AgZn on Si(110), with segregated Li
functional: ML-r2SCAN
interfacial energy per unit area (γ_int): 0.73 J/m²

rhombohedral Y3IrO6 [R-3], F_O center, under the most favorable growth conditions for the defect
functional: ML-r2SCAN with HSE06 band edges
remark: further charges may be stable
formation energy ΔEf with the Fermi level at the center of the bandgap: 2.18 eV

Ti(0001)/ML Sb2Te3
functional: ML-r2SCAN+rVV10
energy per unit area to separate the interface into unrelaxed slabs: 4.03 J/m²

cubic Hf3Ni [Pm-3n]
functional: ML-r2SCAN
predicted band gap Eg: 0.00 eV

monolayer WSi2N4 on TiTe2
functional: ML-r2SCAN+rVV10
energy per unit area to separate the interface into unrelaxed slabs: 0.28 J/m²

tetragonal NiAlV [P42/mmc]
functional: ML-r2SCAN
modulus of elasticity in shear: 85 GPa

Ca2ZrF8 [I-42m], (101) surface
functional: ML-r2SCAN
surface energy γ: 0.57 J/m²

trigonal Bi4GeSe6S [P-3m1]
functional: ML-r2SCAN and r2SCAN+rVV10
εs: 117

amorphous In67Hf22Ag11 oxide
functional: ML-r2SCAN with HSE06's shift
remark: a learned potential made the glass; this method failed a lab check
predicted Tauc gap: 2.52 eV

cubic AlAs(100)/orthorhombic GeAsSe(001)
functional: ML-r2SCAN+rVV10 with HSE06 band edges
barrier height for holes going from the film to the substrate: 1.03 eV

orthorhombic YIr4S6 [Cmcm]
functional: ML-r2SCAN
modulus of elasticity in shear: 67 GPa

monolayer SnSe2 on RhTe2
functional: ML-r2SCAN+rVV10 with HSE06 band edges
remark: this method failed a lab check
Schottky barrier to the conduction band: 0.17 eV